Rough figures, taken from calculations and perturbed at random

Indium diffusing interstitially in zinc telluride (q=+3) was studied in approximate r2SCAN (remark: In r2SCAN a form with the displaced host atom further from the guest, or the host further rearranged, lies up to 0.9 eV below the lowest compact form), where its 3D migration energy barrier Em equals 0.66 eV.

An yttrium–vacancy defect pair (Y_Zr–V_O) in monoclinic zirconia was studied in approximate HSE06 (remark: at or just beyond a band edge in HSE06), where its (2-/1-) double acceptor level above the valence band equals 5.07 eV.

C on O's site next to Ca on Hf's site in monoclinic HfO2 (P21/c) was studied in approximate HSE06, where its Eb ((C_O-Ca_Hf)^•• formed from C_O^•••• + Ca_Hf′′, positive if bound) equals 2.45 eV.

Within approximate HSE06, a germanium–oxygen defect pair (Ge_La–O_i) in A-lanthanum oxide is found to have an Eb ((Ge_La-O_i)′ formed from Ge_La^• + O_i′′, positive if bound) of 1.01 eV.